Surrogate-model predictions

Compound, Theory, Remark, Result
Fm-3m NdTe(100) on I-4 Ni3P(110), surrogate r²SCAN+rVV10, -, interface separation energy 1.8 J m⁻²
Nb5Te4(100) [I4/m] deposited on Ti5Te4(100) [I4/m], surrogate r²SCAN+rVV10, -, interface separation energy 1.6 J m⁻²
P3121 IrGe4(0001) on P213 CoSi(111), surrogate r²SCAN+rVV10, -, interface separation energy 3.8 J m⁻²
HfSi(110) [Pnma] deposited on NiSi2(110) [Fm-3m], surrogate r²SCAN+rVV10, -, interface separation energy 2.6 J m⁻²
I4/mcm W5Si3(110) on Fm-3m CaTe(100), surrogate r²SCAN+rVV10, this method failed a lab check: work of separation, interface separation energy 1.3 J m⁻²
CoB(001) [Pnma] deposited on Pd4Se(100) [P-421c], surrogate r²SCAN+rVV10, -, interface separation energy 4.4 J m⁻²
Cu3Au(111)/B-terminated Ta2B(001), surrogate r²SCAN+rVV10, "this method has passed no lab check, and failed one on pairs that react", work of interfacial separation per unit area 3.4 J m⁻²
Os(0001)/HfSi(210), surrogate r²SCAN+rVV10, "this method has passed no lab check, and failed one on pairs that react", work of interfacial separation per unit area 4.6 J m⁻²
I4/mmm Na2HgO2(001) on Fd-3m La2Sn2O7(100), surrogate r²SCAN+rVV10, -, interface separation energy 0.9 J m⁻²
Pnma YCuS2(001) on R-3m NaInS2(10-11), surrogate r²SCAN+rVV10, -, interface separation energy 0.5 J m⁻²
LiPb(10-11) [R-3m] deposited on Y2C(10-14) [R-3m], surrogate r²SCAN+rVV10, -, interface separation energy 2 J m⁻²
PtCoO2(01-12) [R-3m] deposited on Hf(10-11) [P63/mmc], surrogate r²SCAN+rVV10, -, interface separation energy 4.7 J m⁻²
Al3Sc(111)/rutile-type GeO2(110), surrogate r²SCAN+rVV10, this method failed a lab check: a work of adhesion's change between two substrates, work of interfacial separation per unit area 1.8 J m⁻²
Pt3Sn(111)/MoN-terminated MoN(11−20), surrogate r²SCAN+rVV10, "this method has passed no lab check, and failed one on pairs that react", work of interfacial separation per unit area 2.9 J m⁻²
Pnma YAlO3(100) on P42/mnm GeO2(100), surrogate r²SCAN+rVV10, -, interface separation energy 1.4 J m⁻²
BaMoO3(100) [Pm-3m] deposited on LaAsTe(001) [Pnma], surrogate r²SCAN+rVV10, this method failed a lab check: work of separation, interface separation energy 1.6 J m⁻²
Pa-3 PdAs2(111) on F-43m InP(111)A, surrogate r²SCAN+rVV10, this method failed a lab check: work of separation, interface separation energy 1.8 J m⁻²
P213 PtAl(110) on P4/mcc NbTe4(110), surrogate r²SCAN+rVV10, -, interface separation energy 1.4 J m⁻²
LaZn5(10-10) [P6/mmm] deposited on ZnGeAs2(110) [I-42d], surrogate r²SCAN+rVV10, this method failed a lab check: work of separation, interface separation energy 2.1 J m⁻²
ZnSnSb2(110) [I-42d] deposited on BN(0001) [P63/mmc], surrogate r²SCAN+rVV10, -, interface separation energy 0.3 J m⁻²
Zr2Si(211) [I4/mcm] deposited on Sn(110) [I41/amd], surrogate r²SCAN+rVV10, -, interface separation energy 2.3 J m⁻²
Pt(110) [Fm-3m] deposited on LaGa2(10-11) [P6/mmm], surrogate r²SCAN+rVV10, -, interface separation energy 4.3 J m⁻²
ZrGe2(001) [Cmcm] deposited on RbF(100) [Fm-3m], surrogate r²SCAN+rVV10, this method failed a lab check: work of separation, interface separation energy 0.8 J m⁻²
Pd3Sn(110) [Pm-3m] deposited on CeO2(110) [Fm-3m], surrogate r²SCAN+rVV10, this method failed a lab check: work of separation, interface separation energy 1.8 J m⁻²